Calculated results with some random noise added

| Compound | Case | Theory | Remark | Result |
|---|---|---|---|---|
| Hf0.5Zr0.5O2 in hafnia's polar orthorhombic form, with Hf and Zr in alternate (001) planes | Ta_Hf substitution beside Si at a Hf site | approximate HSE06 | - | +2/+1 thermodynamic level (from VBM) 0.07 eV |
| m-HfO2 | substitutional S on the O sublattice next to an O_i interstitial | approximate HSE06 | S_O–O_i(+4) has rearranged away from the named sites; S_O–O_i(+2) has rearranged away from the named sites | location of ε(+4/+2) above the valence band edge 1.6 eV |